Estimates, from a fitted model

For each compound: ML-estimated melting point [K]; ML-estimated highest phonon frequency [cm⁻¹]; ML-estimated Debye temperature [kelvin]
ordered Na$_{0.2}$Cs$_{0.8}$F is 880, 233, 190
Cs$_3$GdI$_6$ (cesium gadolinium iodide) is 914, 136, 99.6
Y$_2$SbSeF$_9$ is 946, 574, 299
HfTe$_4$Cl$_{20}$ is 485, 381, 142
Rb3CeF6 is 1191, 386, 225
Li$_5$HO$_3$ is 1154, 1754, 717
LiEuIBr$_2$ is 865, 225, 159
Se0.2Te0.8Cl4 is 440, 376, 151
BaGe$_{0.1}$Si$_{1.9}$ is 1455, 470, 305
CeTeCl is 1556, 209, 226
TeRu is 1645, 233, 277
BrISn is 541, 169, 123
Mn2Cu is 1319, 275, 396
Na$_3$Pm$_2$Br$_3$O$_{12}$ is 931, 791, 320
orthorhombic La$_2$Si$_5$Au$_3$ (Ibam) is 1588, 364, 314
VBr$_3$O is 392, 879, 139